ML estimates for known or invented materials

According to ML-r2SCAN on a learned potential's paths, O migration by the vacancy mechanism in Li2CaMg2ON2 (Ibca) (charge: -2, path: the easiest) has a migration barrier of 2.22 eV.
According to ML-r2SCAN on a learned potential's paths, Cd diffusion via vacancies in cadmium sulfide (CdS) (P63mc) (ion charge: 2, path: the easiest) has a migration barrier of 0.85 eV.
At the ML-r2SCAN on a learned potential's paths level, B diffusion via vacancies in Nb2Ge5GaB2 (P4/mbm) (path: the easiest) shows a migration barrier of 1.96 eV.
At the ML-r2SCAN on a learned potential's paths level, Sc hopping between interstitial positions in scandium oxide (Sc2O3) (Ia-3) (ion charge: 3, path: the easiest) shows a migration barrier of 1.85 eV.
According to ML-r2SCAN on a learned potential's paths, Ni migration by the interstitial mechanism in LaThCo2Ni8 (P6/mmm) (path: the easiest) has a migration barrier of 0.74 eV.
According to ML-r2SCAN+U on a learned potential's paths, Ca diffusion via vacancies in calcium vanadium oxide (CaV4O9) (P4/n) (ion charge: 2, path: the easiest) has a migration barrier of 4.44 eV.
At the ML-r2SCAN on a learned potential's paths level, Ti diffusion via vacancies in Ti-Pt compound Ti2Pt (C2) (path: the easiest) shows a migration barrier of 0.67 eV.
At the ML-r2SCAN on a learned potential's paths level, C diffusion via vacancies in Ag5Mo6C6N7 (I4/mmm) (path: the easiest) shows a migration barrier of 1.85 eV.
According to ML-r2SCAN on a learned potential's paths, Se hopping between interstitial positions in magnesium selenide (MgSe) (F-43m) (path: the easiest) has a migration barrier of 0.40 eV.
At the ML-HSE06 on a learned potential's paths level, In diffusion via vacancies in gadolinium indium platinum oxide (Gd4In2Pt2O13) (C2/c) (ion charge: 3, path: the easiest) shows a migration barrier of 2.17 eV.
At the ML-r2SCAN on a learned potential's paths level, Au migration by the vacancy mechanism in NiAuSb2 (P-3m1) (path: the easiest) shows a migration barrier of 0.80 eV.
According to ML-r2SCAN on a learned potential's paths, H hopping between interstitial positions in potassium strontium rhenium hydride (KSrReH9) (Pnma) (path: the easiest) has a migration barrier of 0.32 eV.
According to ML-HSE06 on a learned potential's paths, Mg migration by the vacancy mechanism in MgIn2Te4 (I-4) (charge: 2, path: the easiest) has a migration barrier of 1.09 eV.
At the ML-HSE06 on a learned potential's paths level, O diffusion via vacancies in americium oxide (Am2O3) (P-421c) (ion charge: -2, path: the easiest) shows a migration barrier of 0.52 eV.
According to ML-r2SCAN on a learned potential's paths, O hopping between interstitial positions in Sr3GeO (Pm-3m) (ion charge: -2, path: the easiest) has a migration barrier of 0.43 eV.
At the ML-r2SCAN on a learned potential's paths level, As hopping between interstitial positions in thorium arsenide (ThAs) (I41md) (path: the easiest) shows a migration barrier of 0.64 eV.
According to ML-r2SCAN on a learned potential's paths, O hopping between interstitial positions in zircon GdVO4 (path: the easiest) has a migration barrier of 0.68 eV.
At the ML-r2SCAN on a learned potential's paths level, In hopping between interstitial positions in Na-Li-In compound Na12LiIn6 (R-3) (path: the easiest) shows a migration barrier of 0.38 eV.
At the ML-HSE06 on a learned potential's paths level, Bi migration by the vacancy mechanism in NaMnBi (P4/nmm) (path: the easiest) shows a migration barrier of 1.28 eV.
At the ML-r2SCAN+rVV10 on a learned potential's paths level, O hopping between interstitial positions in In4GaFe3Te16O8 (I-42m) (ion charge: 1, path: the easiest) shows a migration barrier of 0.79 eV.
At the ML-r2SCAN+rVV10 on a learned potential's paths level, Ag migration by the vacancy mechanism in C14H14AgV5O3 (P2/c) (charge: 1, path: the easiest) shows a migration barrier of 1.26 eV.
According to ML-r2SCAN on a learned potential's paths, O diffusion via vacancies in calcium copper oxide (CaCuO2) (Cmcm) (ion charge: -2, path: the easiest) has a migration barrier of 1.04 eV.
According to ML-r2SCAN on a learned potential's paths, Mg diffusion via vacancies in MgPtSbO6 (P-31c) (path: the easiest) has a migration barrier of 2.33 eV.
At the ML-r2SCAN on a learned potential's paths level, Zn migration by the vacancy mechanism in YbIr2Zn3 (P6/mmm) (path: the easiest) shows a migration barrier of 0.96 eV.